# Surrogate-model predictions for known or invented materials (not calculations)

ML-r²SCAN run on Na2As7F12 (space group C2/m) finished: incompressibility = 15.1 GPa
ML-r²SCAN run on Mn5OSe4 (space group Immm) finished: incompressibility = 73 GPa
ML-r²SCAN run on TiAl2Ge (space group I-4m2) finished: incompressibility = 116 GPa
ML-r2SCAN+rVV10 run on Mn6Sn9Se10O5 (space group Cm) finished: incompressibility = 35.7 GPa
ML-r²SCAN run on BaCo2O4 (space group P2/m) finished: incompressibility = 135 GPa
ML-r²SCAN run on Ac5Eu2Mo4P4O28 (space group R-3m) finished: incompressibility = 129 GPa
ML-r²SCAN run on Sr10In23Ir4Au3 (space group I4mm) finished: incompressibility = 51.7 GPa
ML-r²SCAN run on SrNiSn (space group Pnma) finished: incompressibility = 55 GPa
ML-r2SCAN+rVV10 run on KYZnCl6 (space group P-31c) finished: incompressibility = 20.7 GPa
ML-r²SCAN run on Bi24O32(BO4)(BO3) (space group R3) finished: incompressibility = 46.8 GPa
ML-r2SCAN+D4 run on La5Pd2Sb5 (space group P3_212) finished: incompressibility = 67 GPa
ML-r²SCAN run on ZrGaCu7Ge5Pd2 (space group Immm) finished: incompressibility = 137 GPa